Task: estimate the ML-r2SCAN+rVV10 result for bilayer NpCoTe3 (remark: this method failed a lab check).
Answer: work of separation 0.399 J/m²

Q: What does ML-r2SCAN+rVV10 give for a film of BiPO4(10-10) [P3_121] on La2O2Se(0001) [P-3m1] (remark: this method failed a lab check)?
A: The work of separation is 0.75 J/m².

Q: What does an ML model of a dielectric-dependent hybrid + spin-orbit coupling give for the interface of β-Al0.75In0.5Ga0.75O3 with β-Ga1.25Al0.75O3 (substrate: β-Ga2O3(001)) (remark: this method failed a lab check)?
A: The electron barrier from the first layer into the second is 0.57 eV.

Task: estimate the ML-r2SCAN with hybrid band edges result for a film of a-Y0.6Ga0.4O1.09N0.27 on GaN (remark: a learned potential made the glass; this method failed a lab check).
Answer: electron barrier 0.94 eV

Q: What does ML-r²SCAN give for a (0001)-oriented surface of Li2PtIn2 intermetallic (space group R-3m, No. 166)?
A: The work function is 2.87 eV.

Q: What does ML-HSE06 + spin-orbit coupling give for the interface of CdS with AlAs0.3125P0.0625Sb0.625 (substrate: AlP0.3125Sb0.6875(001)) (remark: this method failed a lab check)?
A: The hole barrier from the first layer into the second is -1.53 eV.

Task: estimate the ML-r2SCAN+rVV10 with HSE06 band edges result for the CuInO2(01-12) [R-3m]/CuInSe2(110) [I-42d] heterojunction.
Answer: valence offset (film less substrate) -0.52 eV

Task: estimate the ML-r²SCAN result for amorphous Al-Ga-O-N (cation ratio Al:Ga = 54:46, N/(N+O) = 0.36) (remark: a learned potential made the glass).
Answer: formation energy -2.07 eV/atom

Task: estimate the ML-r2SCAN and r2SCAN+rVV10 result for CsYCdTe3 (cesium yttrium cadmium telluride) (space group Cmcm, No. 63).
Answer: static dielectric constant 11.7

Q: What does ML-r2SCAN with HSE06's shift give for amorphous Ge24Sb14As12Se50 (remark: a learned potential made the glass; this method failed a lab check)?
A: The estimated Tauc gap is 1.11 eV.

Q: What does ML-r²SCAN give for MgTa deposited on a-SiO2 (remark: a learned potential made the glass; this method failed a lab check)?
A: The effective work function is 3.36 eV.

Q: What does ML-r²SCAN give for Ti5MnRu4 (space group P4/mmm)?
A: The plasma frequency is 3.96 eV.

Q: What does ML-r2SCAN+rVV10 with HSE06 band edges give for the ThO2(111) [Fm-3m]/ScVO4(100) [I4_1/amd] heterojunction?
A: The valence offset (film less substrate) is 0.94 eV.

Q: What does ML-r2SCAN+rVV10 give for amorphous Ge–Te–S (45 at.% Ge, 13 at.% Te and 42 at.% S) (remark: a learned potential made the glass)?
A: The formation energy is -0.13 eV/atom.

Task: estimate the ML-r²SCAN result for amorphous MgAlTiSiOx (Mg:Al:Ti:Si = 41:34:14:11) (remark: a learned potential made the glass).
Answer: formation energy -3.03 eV/atom

Task: estimate the ML-r2SCAN with HSE06 band edges result for a LaSe/InP(100) Schottky junction (remark: this method failed a lab check).
Answer: electron barrier 0.35 eV